Surrogate-model predictions

| crystal | theory | remark | result |
|---|---|---|---|
| ZnTiO3(10-14)/cubic HfO2(110) interface | ML-estimated r²SCAN+rVV10 | - | ideal work of separation (W_sep) 1.9 J/m2 |
| Sb(01-15)/SrSn2As2(0001) interface | ML-estimated r²SCAN+rVV10 | - | ideal work of separation (W_sep) 0.4 J/m2 |
| YSi(001)/NdZn(110) interface | ML-estimated r²SCAN+rVV10 | - | ideal work of separation (W_sep) 1.9 J/m2 |
| LaRh2(100)/NbGa3(001) interface | ML-estimated r²SCAN+rVV10 | - | ideal work of separation (W_sep) 3.5 J/m2 |
| Gd3NbO7(111)/CuAlS2(101) interface | ML-estimated r²SCAN+rVV10 | - | ideal work of separation (W_sep) 1.4 J/m2 |
| V(110)/BaTe3(100) interface | ML-estimated r²SCAN+rVV10 | this method failed a lab check: work of separation | ideal work of separation (W_sep) 2.8 J/m2 |
| CuZn(110) on top of TiB(210) | ML-estimated r²SCAN+rVV10 | this method has passed no lab check, and failed one on pairs that react | separation work 3.4 J/m2 |
| Ta2AlC(0001)/LiBr(100) interface | ML-estimated r²SCAN+rVV10 | this method failed a lab check: work of separation | ideal work of separation (W_sep) 0.6 J/m2 |
| Cs(100)/BaPbO3(121) interface | ML-estimated r²SCAN+rVV10 | this method failed a lab check: work of separation | ideal work of separation (W_sep) 1.6 J/m2 |
| P4/mmm K2PdCl4(111) on I4/mmm Rb2HgO2(001) | ML-estimated r²SCAN+rVV10 | - | ideal work of separation (W_sep) 0.2 J/m2 |
| Im-3m Ta(110) on I4/mcm Zr2Si(211) | ML-estimated r²SCAN+rVV10 | - | ideal work of separation (W_sep) 4.3 J/m2 |
| ZrTe3(001)/MgTe2(110) interface | ML-estimated r²SCAN+rVV10 | this method failed a lab check: work of separation | ideal work of separation (W_sep) 0.3 J/m2 |
| Zr5Te6(11-20)/V3Sb(100) interface | ML-estimated r²SCAN+rVV10 | - | ideal work of separation (W_sep) 2.6 J/m2 |
| K(100)/Si3Ge(112) [diamond structure (110)] interface | ML-estimated r²SCAN+rVV10 | this method failed a lab check: work of separation | ideal work of separation (W_sep) 1.3 J/m2 |
| hexagonal C(0001)/TiPtSn(110) interface | ML-estimated r²SCAN+rVV10 | this method failed a lab check: work of separation | ideal work of separation (W_sep) 0.5 J/m2 |
| TaN(10-11) [P-6m2]/Sc5Si3(10-10) interface | ML-estimated r²SCAN+rVV10 | - | ideal work of separation (W_sep) 3.7 J/m2 |
| Hf2S(0001)/CoSn(0001) interface | ML-estimated r²SCAN+rVV10 | - | ideal work of separation (W_sep) 4.5 J/m2 |
| Sn(101)/NbB2(10-11) interface | ML-estimated r²SCAN+rVV10 | - | ideal work of separation (W_sep) 1.7 J/m2 |
| Pm-3m TbMg(100) on P63/mmc Er(10-10) | ML-estimated r²SCAN+rVV10 | - | ideal work of separation (W_sep) 2.3 J/m2 |
| Fm-3m MgO(100) on R-3m KHoS2(0001) | ML-estimated r²SCAN+rVV10 | - | ideal work of separation (W_sep) 0.2 J/m2 |
| PdHg(111)/FeSi(110) interface | ML-estimated r²SCAN+rVV10 | this method failed a lab check: work of separation | ideal work of separation (W_sep) 2.9 J/m2 |
| P213 RhSi(100) on I41/amd YPO4(110) | ML-estimated r²SCAN+rVV10 | this method failed a lab check: work of separation | ideal work of separation (W_sep) 0.6 J/m2 |
| Zr5Te4(110)/SrHg(100) interface | ML-estimated r²SCAN+rVV10 | - | ideal work of separation (W_sep) 1.1 J/m2 |
| Cd(0001) on top of Mo2N(001) | ML-estimated r²SCAN+rVV10 | this method has passed no lab check, and failed one on pairs that react | separation work 1.9 J/m2 |
| PbZrO3(100)/Cu3TaSe4(110) interface | ML-estimated r²SCAN+rVV10 | - | ideal work of separation (W_sep) 0.6 J/m2 |
| Pd3S(110)/Pt3Ge(112) interface | ML-estimated r²SCAN+rVV10 | - | ideal work of separation (W_sep) 2.9 J/m2 |
| Al(111)/ZnTe(111)B interface | ML-estimated r²SCAN+rVV10 | this method failed a lab check: work of separation | ideal work of separation (W_sep) 0.6 J/m2 |
| CuSe2(001)/SrO(100) interface | ML-estimated r²SCAN+rVV10 | this method failed a lab check: work of separation | ideal work of separation (W_sep) 0.5 J/m2 |
| FeNi3(110)/InGaP2(112) [zincblende (110)] interface | ML-estimated r²SCAN+rVV10 | this method failed a lab check: work of separation | ideal work of separation (W_sep) 2.7 J/m2 |
| BiTi8O7(010)/AcOBr(001) interface | ML-estimated r²SCAN+rVV10 | this method failed a lab check: work of separation | ideal work of separation (W_sep) 0.3 J/m2 |
| P4/mcc TaTe4(110) on Cmcm ZrSi(010) | ML-estimated r²SCAN+rVV10 | - | ideal work of separation (W_sep) 0.9 J/m2 |
| I4/mcm Ni2B(211) on P42/mnm MgF2(110) | ML-estimated r²SCAN+rVV10 | this method failed a lab check: work of separation | ideal work of separation (W_sep) 0.8 J/m2 |